Machine-learning estimates, not calculations

{"formula": "Ta2GaC(0001) (P63/mmc) deposited on Zr2Si(211) (I4/mcm)", "xc": "ML-estimated r2SCAN+rVV10", "separation work [J/m^2]": 4.43}
{"formula": "Pm-3m HoTl(111) on P4/mmm CoPt(101)", "xc": "ML-estimated r2SCAN+rVV10", "separation work [J/m^2]": 3.3}
{"formula": "Ba3MgNb2O9(0001) (P-3m1) deposited on SnSb2Te4(0001) (R-3m)", "xc": "ML-estimated r2SCAN+rVV10", "separation work [J/m^2]": 0.42}
{"formula": "NdCd(110) (Pm-3m) deposited on ScPdSb(110) (F-43m)", "xc": "ML-estimated r2SCAN+rVV10", "remark": "this method failed a lab check: work of separation", "separation work [J/m^2]": 1.98}
{"formula": "Pmmn CuTe(001) on C2/m In2Ge2O7(110)", "xc": "ML-estimated r2SCAN+rVV10", "remark": "this method failed a lab check: work of separation", "separation work [J/m^2]": 0.33}
{"formula": "MgPd(111) (Pm-3m) deposited on PtGe(001) (Pnma)", "xc": "ML-estimated r2SCAN+rVV10", "separation work [J/m^2]": 2.6}
{"formula": "FeRh(110) (Pm-3m) deposited on Co(10-10) (P63/mmc)", "xc": "ML-estimated r2SCAN+rVV10", "separation work [J/m^2]": 4.85}
{"formula": "KLaO2(10-14) (R-3m) deposited on SrO(100) (Fm-3m)", "xc": "ML-estimated r2SCAN+rVV10", "separation work [J/m^2]": 1.3}
{"formula": "Zn2SnO4(001) (Imma) [spinel (100)] deposited on PbTiO3(100) (Pm-3m)", "xc": "ML-estimated r2SCAN+rVV10", "separation work [J/m^2]": 1.59}
{"formula": "CsPbF3(100) (Pm-3m) deposited on FeSe2(001) (Pnnm)", "xc": "ML-estimated r2SCAN+rVV10", "separation work [J/m^2]": 0.4}
{"formula": "Pnma Cr3C2(100) on Fd-3m Ge(110)", "xc": "ML-estimated r2SCAN+rVV10", "remark": "this method failed a lab check: work of separation", "separation work [J/m^2]": 3.22}
{"formula": "Nb4O5(100) (P42/nmc) deposited on MgCu2(100) (Fd-3m)", "xc": "ML-estimated r2SCAN+rVV10", "separation work [J/m^2]": 2.83}
{"formula": "PtSe2(0001) (P-3m1) deposited on MoO2(100) (P21/c)", "xc": "ML-estimated r2SCAN+rVV10", "separation work [J/m^2]": 0.5}
{"formula": "ScSi(001) (Cmcm) deposited on ThRh3(100) (Pm-3m)", "xc": "ML-estimated r2SCAN+rVV10", "separation work [J/m^2]": 4.93}
{"formula": "Sr(001)/rhombohedral perovskite-type LaAlO3(10−14)", "xc": "ML-estimated r2SCAN+rVV10", "remark": "this method failed a lab check: a work of adhesion's change between two substrates", "ideal work of separation (W_sep) [J/m^2]": 0.99}
{"formula": "P63/mmc C(0001) on Pnma ThSe2(001)", "xc": "ML-estimated r2SCAN+rVV10", "remark": "this method failed a lab check: work of separation", "separation work [J/m^2]": 0.33}